Machine-learning estimates, not calculations

Task: estimate the ML-HSE06 result for niobium replacing hafnium complexed with indium replacing hafnium (NbHf–InHf) in m-hafnium oxide.
Answer: E$_{bind}$ (neutral pair from neutral constituents, positive if bound) 3.52 eV

Q: What does estimated HSE06 give for interstitial carbon complexed with boron replacing gallium ($\mathrm{C_{i}}$–$\mathrm{B_{Ga}}$) in cubic gallium arsenide?
A: The E$_{bind}$ ($\mathrm{B_{Ga}}^{0}$ + $\mathrm{C_{i}}^{-1}$ → ($\mathrm{B_{Ga}}$-$\mathrm{C_{i}}$)$^{-1}$, positive if bound) is 0.81 eV.